Estimated by a model fitted to DFT

formula  functional  work of separation [J/m^2]
P63/mmc InGaO3(11-20) on Pbcn BiVO4(010)  estimated r2SCAN+rVV10  0.68
Pa-3 PtP2(110) on R-3 CaSnO3(10-14)  estimated r2SCAN+rVV10  1.48